Estimates for ideal, clean interfaces

P6/mmm FeSn(10-10) on Fm-3m TiN(100) by surrogate r²SCAN+rVV10 → W_sep 1.22 J m-2
SrGa4 (112)/cubic NbN (100) junction by surrogate r²SCAN+rVV10 → W_sep 1.48 J m-2
Im-3m Ra(110) on P4/nmm ZrS(001) by surrogate r²SCAN+rVV10 → W_sep 0.77 J m-2
ZnGa2O4 (100)/Sr2Ta2O7 (010) junction by surrogate r²SCAN+rVV10 → W_sep 0.91 J m-2
interface between Mg (0001) and BaSO4 (100) (baryte type) by surrogate r²SCAN+rVV10 (remark: this method failed a lab check: a work of adhesion's change between two substrates) → W_sep 0.64 J m-2
LiF (100)/InGaN2 (100) [wurtzite (11-20)] junction by surrogate r²SCAN+rVV10 → W_sep 0.47 J m-2
Pna21 BiInO3(110) on R-3m KTbS2(10-14) by surrogate r²SCAN+rVV10 → W_sep 0.8 J m-2
V3Sn (100)/CaTe (100) junction by surrogate r²SCAN+rVV10 (remark: this method failed a lab check: work of separation) → W_sep 0.89 J m-2
TmTl (111)/Pb (111) junction by surrogate r²SCAN+rVV10 → W_sep 1.56 J m-2
YMg (100)/TbHg (100) junction by surrogate r²SCAN+rVV10 → W_sep 2.74 J m-2
TiGe2 (001)/cubic CuI (100) junction by surrogate r²SCAN+rVV10 (remark: this method failed a lab check: work of separation) → W_sep 0.92 J m-2
AgTcO4 (001)/K2Se3 (010) junction by surrogate r²SCAN+rVV10 → W_sep 0.6 J m-2
Fm-3m Rh(111) on R-3m GeSb2Te4(0001) by surrogate r²SCAN+rVV10 (remark: this method failed a lab check: work of separation) → W_sep 1.9 J m-2
Cmcm Nb2B3(010) on C2 Ni5Ge3(100) by surrogate r²SCAN+rVV10 → W_sep 4.69 J m-2
PrOI (001)/hexagonal CdS (10-10) junction by surrogate r²SCAN+rVV10 → W_sep 0.25 J m-2
Fm-3m Al(110) on P-3m1 CaCd2Sb2(0001) by surrogate r²SCAN+rVV10 (remark: this method failed a lab check: work of separation) → W_sep 0.92 J m-2
TaNi2 (001)/Cs2TeBr6 (111) junction by surrogate r²SCAN+rVV10 (remark: this method failed a lab check: work of separation) → W_sep 1.11 J m-2
Ta2C (10-10)/Mg2NF (101) junction by surrogate r²SCAN+rVV10 (remark: this method failed a lab check: work of separation) → W_sep 1.78 J m-2
Fm-3m Pd(100) on I41/amd Mo2N(001) by surrogate r²SCAN+rVV10 → W_sep 3.79 J m-2
Ti3Al (0001)/WC (11-20) junction by surrogate r²SCAN+rVV10 → W_sep 5.79 J m-2
Fm-3m CoSi2(110) on P-31m Ta2N(0001) by surrogate r²SCAN+rVV10 → W_sep 5.13 J m-2
P4/mmm PdHg(111) on P63/mmc C(0001) by surrogate r²SCAN+rVV10 → W_sep 0.55 J m-2
Pd (111)/Na3As (0001) junction by surrogate r²SCAN+rVV10 (remark: this method failed a lab check: work of separation) → W_sep 1.37 J m-2
Ta3B2 (100)/FeAs2 (010) junction by surrogate r²SCAN+rVV10 (remark: this method failed a lab check: work of separation) → W_sep 2.69 J m-2